{"formula": "InGaAs2 (001) [zincblende (100)]/KBr (110)", "xc": "ML-r2SCAN+rVV10 with HSE06 band edges", "valence offset (film less substrate) [eV]": 2.92}
{"formula": "LaBr3 (10-10)/tetragonal GeO2 (100)", "xc": "ML-r2SCAN+rVV10 with HSE06 band edges", "valence offset (film less substrate) [eV]": 1.71}
{"formula": "Fm-3m SrF2(111) on P21/c Ag2SiS3(10-1)", "xc": "ML-r2SCAN+rVV10 with HSE06 band edges", "valence offset (film less substrate) [eV]": -3.80}
{"formula": "NdAlO3 (10-14)/TiO2 (100) (P4_2/mnm), coincidence cell 3", "xc": "ML-r2SCAN+rVV10 with HSE06 band edges", "remark": "4f levels left out", "valence offset (film less substrate) [eV]": -0.52}
{"formula": "BeO (11-20)/cubic CdS (100)", "xc": "ML-r2SCAN+rVV10 with HSE06 band edges", "valence offset (film less substrate) [eV]": -2.58}
{"formula": "CaZrO3 (001)/BeTe (110)", "xc": "ML-r2SCAN+rVV10 with HSE06 band edges", "valence offset (film less substrate) [eV]": -3.60}
{"formula": "ZnSnF6 (01-12)/BaSrTi2O6 (100) [perovskite (110)]", "xc": "ML-r2SCAN+rVV10 with HSE06 band edges", "valence offset (film less substrate) [eV]": -2.88}
{"formula": "CaCl2 (110)/MgO (100)", "xc": "ML-r2SCAN+rVV10 with HSE06 band edges", "valence offset (film less substrate) [eV]": -2.58}
{"formula": "BaPdS2 (110)/Ge2Sb2Te5 (0001)", "xc": "ML-r2SCAN+rVV10 with HSE06 band edges", "valence offset (film less substrate) [eV]": -0.27}
{"formula": "AgYTe2 (001)/AgAlS2 (110)", "xc": "ML-r2SCAN+rVV10 with HSE06 band edges", "valence offset (film less substrate) [eV]": 1.30}
{"formula": "ScN (100)/hexagonal CdS (10-10)", "xc": "ML-r2SCAN+rVV10 with HSE06 band edges", "valence offset (film less substrate) [eV]": 1.04}
{"formula": "GaSb (110)/AlWO4 (20-1)", "xc": "ML-r2SCAN+rVV10 with HSE06 band edges", "valence offset (film less substrate) [eV]": 1.90}
{"formula": "InSb (110)/KBr (100)", "xc": "ML-r2SCAN+rVV10 with HSE06 band edges", "valence offset (film less substrate) [eV]": 2.73}
{"formula": "I-42d SiO2(100) on C2/m Ga4GeO8(001)", "xc": "ML-r2SCAN+rVV10 with HSE06 band edges", "valence offset (film less substrate) [eV]": -0.82}
{"formula": "Cmc21 SrBi2Ta2O9(100) on F-43m InP(110)", "xc": "ML-r2SCAN+rVV10 with HSE06 band edges", "valence offset (film less substrate) [eV]": -2.28}
{"formula": "C2/c SrSiO3(10-1) on P-3m1 Pr2O2S(01-11)", "xc": "ML-r2SCAN+rVV10 with HSE06 band edges", "remark": "4f levels left out", "valence offset (film less substrate) [eV]": -2.33}
{"formula": "InPO4 (112)/MgB9N (0001)", "xc": "ML-r2SCAN+rVV10 with HSE06 band edges", "valence offset (film less substrate) [eV]": -2.81}
{"formula": "monoclinic Al2O3 (100)/TlI (001)", "xc": "ML-r2SCAN+rVV10 with HSE06 band edges", "valence offset (film less substrate) [eV]": -2.18}
{"formula": "CaGeN2 (001)/Rb2S (110)", "xc": "ML-r2SCAN+rVV10 with HSE06 band edges", "valence offset (film less substrate) [eV]": 0.49}
{"formula": "BaZrO3 (110)/SnO2 (100)", "xc": "ML-r2SCAN+rVV10 with HSE06 band edges", "valence offset (film less substrate) [eV]": 0.43}
{"formula": "R-3m TlBiS2(0001) on Cmc21 Zn2PN3(100)", "xc": "ML-r2SCAN+rVV10 with HSE06 band edges", "valence offset (film less substrate) [eV]": 1.21}
{"formula": "KBr (100)/BaTiF6 (10-10)", "xc": "ML-r2SCAN+rVV10 with HSE06 band edges", "valence offset (film less substrate) [eV]": 3.73}
{"formula": "LaBO3 (101)/Cu3TaSe4 (110), coincidence cell 2", "xc": "ML-r2SCAN+rVV10 with HSE06 band edges", "valence offset (film less substrate) [eV]": -2.34}
{"formula": "Cu3TaS4 (100)/TiNiSn (110), coincidence cell 2", "xc": "ML-r2SCAN+rVV10 with HSE06 band edges", "valence offset (film less substrate) [eV]": -1.17}
{"formula": "BaS (100)/SnO2 (110)", "xc": "ML-r2SCAN+rVV10 with HSE06 band edges", "valence offset (film less substrate) [eV]": 2.29}
{"formula": "PtF4 (100)/LaN (100)", "xc": "ML-r2SCAN+rVV10 with HSE06 band edges", "valence offset (film less substrate) [eV]": -1.53}
{"formula": "I41/amd ThCl4(101) on P212121 BaSiO3(001)", "xc": "ML-r2SCAN+rVV10 with HSE06 band edges", "valence offset (film less substrate) [eV]": -0.51}
{"formula": "BaSrTi2O6 (110) [perovskite (100)]/cubic BN (110)", "xc": "ML-r2SCAN+rVV10 with HSE06 band edges", "valence offset (film less substrate) [eV]": -0.69}
{"formula": "Cu2HgSiTe4 (001)/SnF3 (100), coincidence cell 2", "xc": "ML-r2SCAN+rVV10 with HSE06 band edges", "valence offset (film less substrate) [eV]": 3.09}
{"formula": "P63mc GaN(11-20) on Pm-3m BaSnO3(110)", "xc": "ML-r2SCAN+rVV10 with HSE06 band edges", "valence offset (film less substrate) [eV]": 1.64}
{"formula": "CaZn2As2 (10-11)/NdBO3 (101)", "xc": "ML-r2SCAN+rVV10 with HSE06 band edges", "remark": "4f levels left out", "valence offset (film less substrate) [eV]": 4.04}
{"formula": "RbLuS2 (10-14)/B (10-11)", "xc": "ML-r2SCAN+rVV10 with HSE06 band edges", "valence offset (film less substrate) [eV]": -1.95}